Machine-learning estimates for real and hypothetical materials

* Fe(110)/CaWO4(001) stack: ML-r2SCAN+rVV10 (remark: this method failed a lab check) work of separation 1.1 J m-2
* YLiSe2(10-14) surface in R-3m, from the bulk band edges: ML-DFT-HSE06 ionization potential 5.6 eV